ML-r2SCAN predicts that amorphous Y37Zr22La22Sr19 oxide (remark: a learned potential made the glass) has a zero-frequency dielectric constant of 20.0.
ML-r2SCANh predicts that Sn6Ge2BiB6SbO20 (space group P-1) has a static relative permittivity of 11.5.
ML-r2SCAN gives a neutral La vacancy in monoclinic LaAl3SiNi3 (space group #12) (in the lanthanum-rich limit) a defect formation energy of 4.38 eV.
ML-r2SCAN predicts that As solute in Au at 750 K has a GB segregation free energy of -0.38 eV.
ML-r2SCAN gives amorphous palladium-boron (29 at.% Pd and 71 at.% B) (remark: a learned potential made the glass) a mass density (ρ) of 6.87 g/cm^3.
ML-r2SCAN+rVV10 with HSE06 band edges gives P63mc CdS(10-10) on P-4m2 InGaAs2(100) [zincblende (110)] a valence-band edge of the film above that of the substrate of -1.37 eV.
ML-r2SCAN+rVV10 gives RhSeI (space group C2/m) an effective mass of electrons of 0.46 m₀.
ML-r2SCAN predicts that the (001) facet of tetragonal calcium manganese nickel oxide Ca2MnNi2O5 (space group #120) (from the bulk band edges) has an ionization potential of 3.44 eV.
ML-r2SCAN gives monoclinic Mg5NbCu3Ni6Pd (space group #12) a compression modulus of 127 GPa.
ML-r2SCAN+U gives LaZr3Cr4O12 (space group P1) a mh of 10.2 m₀.
ML-r2SCAN predicts that orthorhombic SbIrS3 (space group #62) has an electronic dielectric constant of 13.8.
ML-r2SCAN+U+rVV10 gives triclinic C12H18Mn3N4O18 (space group #2) a mh of 15.3 m₀.